Estimated by a model fitted to DFT

According to estimated HSE06, C in place of one Se atom next to substitutional P on the Se sublattice in 2H-WSe2 has a binding energy (positive if they attract) (C_Se(-1) + P_Se(-1) → C_Se–P_Se(-2)) of -0.19 eV. According to surrogate HSE06, As substituting for Al next to Ca substituting for Al in wurtzite AlN (P63mc) has a binding energy of the pair in charge state -3 of -0.49 eV.